Estimates for ideal, clean interfaces

cubic InAs(110) deposited on orthorhombic Sr2SnS4(100)
functional: estimated r2SCAN+rVV10
separation work: 0.5 J m⁻²

cubic La2O3(110) deposited on cubic Rb2S(110)
functional: estimated r2SCAN+rVV10
separation work: 0.8 J m⁻²